Surrogate-model predictions

ML-estimated r²SCAN+rVV10 gives I4/mmm Pt2Si(101) on P63/mmc InSe(0001) (remark: this method failed a lab check: work of separation) an interface separation energy of 0.96 J/m2.
ML-estimated r²SCAN+rVV10 predicts that Fdd2 Y3Ge5(001) on P-6m2 WN(10-10) has an interface separation energy of 1.16 J/m2.
ML-estimated r²SCAN+rVV10 predicts that fcc Cu(100) deposited on cubic ZrB12(110) has an interface separation energy of 3.7 J/m2.
ML-estimated r²SCAN+rVV10 gives cubic YZn(110) deposited on α2-Ti3Al(10-10) an interface separation energy of 2.95 J/m2.
ML-estimated r²SCAN+rVV10 gives Fm-3m Co2FeSi(110) on Pm-3m KZnF3(100) (remark: this method failed a lab check: work of separation) an interface separation energy of 1.19 J/m2.
ML-estimated r²SCAN+rVV10 predicts that Cd(0001) on LaScO3(010) (orthorhombic perovskite structure) (remark: this method failed a lab check: a work of adhesion's change between two substrates) has a work of interfacial separation per unit area of 1.11 J/m2.
ML-estimated r²SCAN+rVV10 gives P4/mmm TiAl(101) on R-3m CuAlO2(01-12) (remark: this method failed a lab check: work of separation) an interface separation energy of 1.69 J/m2.
ML-estimated r²SCAN+rVV10 gives tetragonal Nb4N5(001) deposited on tetragonal Sr4As2O(001) (remark: this method failed a lab check: work of separation) an interface separation energy of 1.49 J/m2.
ML-estimated r²SCAN+rVV10 gives fcc Pd(110) deposited on tetragonal Ga2Te5(121) (remark: this method failed a lab check: work of separation) an interface separation energy of 2.7 J/m2.
ML-estimated r²SCAN+rVV10 gives hexagonal Ti3Se4(10-10) deposited on cubic ZrRh3(111) an interface separation energy of 2.41 J/m2.
ML-estimated r²SCAN+rVV10 predicts that cubic Ca(110) deposited on tetragonal CuMnAs(001) has an interface separation energy of 2.49 J/m2.
ML-estimated r²SCAN+rVV10 predicts that Pm-3m NdZn(111) on I4/mmm NbPd3(101) has an interface separation energy of 3.62 J/m2.
ML-estimated r²SCAN+rVV10 predicts that hexagonal Pt2Si3(0001) deposited on cubic TiW(111) [bcc (111)] has an interface separation energy of 4.89 J/m2.
ML-estimated r²SCAN+rVV10 gives cubic HfRu(111) deposited on tetragonal Ba2CaWO6(101) (remark: this method failed a lab check: work of separation) an interface separation energy of 1.87 J/m2.
ML-estimated r²SCAN+rVV10 predicts that cubic NiAl(110) deposited on orthorhombic Pb3O4(100) (remark: this method failed a lab check: work of separation) has an interface separation energy of 2.45 J/m2.
ML-estimated r²SCAN+rVV10 predicts that α-W(111) deposited on trigonal BeF2(10-10) (remark: this method failed a lab check: work of separation) has an interface separation energy of 0.84 J/m2.
ML-estimated r²SCAN+rVV10 predicts that orthorhombic BaZnF4(110) deposited on rock-salt NiO(100) has an interface separation energy of 1.02 J/m2.
ML-estimated r²SCAN+rVV10 predicts that R-3m Bi4Se3(0001) on Pm-3m RuAl(111) has an interface separation energy of 2.64 J/m2.
ML-estimated r²SCAN+rVV10 gives cubic MgPd(111) deposited on cubic ZrRh3(100) an interface separation energy of 3.34 J/m2.
ML-estimated r²SCAN+rVV10 gives hexagonal NiSb(10-10) deposited on monoclinic Zn2V2O7(110) (remark: this method failed a lab check: work of separation) an interface separation energy of 0.43 J/m2.
ML-estimated r²SCAN+rVV10 gives tetragonal BaSrTi2O6(100) [perovskite (110)] deposited on L-Mg2NF(101) an interface separation energy of 1.21 J/m2.
ML-estimated r²SCAN+rVV10 gives tetragonal TiAl(001) deposited on α-GaGeTe(0001) (remark: this method failed a lab check: work of separation) an interface separation energy of 1.93 J/m2.
ML-estimated r²SCAN+rVV10 predicts that α-Ga(111) deposited on orthorhombic InS(010) (remark: this method failed a lab check: work of separation) has an interface separation energy of 1.13 J/m2.
ML-estimated r²SCAN+rVV10 predicts that chalcopyrite AgAlTe2(103) deposited on cubic CdSe(110) has an interface separation energy of 0.41 J/m2.